crystal, theory, remark, φBn [eV]
Fm-3m DyH2(110) on I4/mmm Bi2O2Te(103), ML-r2SCAN+rVV10 with HSE06 band edges, this method failed a lab check; 4f levels left out, -0.61
Fm-3m NbN(100) on P4/nmm LaCuOS(001), ML-r2SCAN+rVV10 with HSE06 band edges, this method failed a lab check, 1.29